# Surrogate-model predictions for materials that may not exist (not calculations)

ML-HSE06+SOC run on indium arsenide/In0.125Al0.875As0.125Sb0.875 (substrate: GaSb(110)) (remark: this method failed a lab check) finished: hole barrier from the first layer into the second = -0.2 eV
ML-r2SCAN+rVV10 run on Si3Ge(112) [P-4m2] [diamond structure (110)] covered by LiAlSi(110) [F-43m] (remark: this method failed a lab check) finished: work of separation = 2.3 J/m²
ML-HSE06 on a learned potential's paths run on I3O10Se2Tb5 [C2/m], interstitial I (I_{i}) diffusion, ion charge: -1, path: the easiest finished: migration barrier = 0.7 eV
ML-HSE06 run on AlPd2Zn [P2_1] finished: estimated band gap = 0.0 eV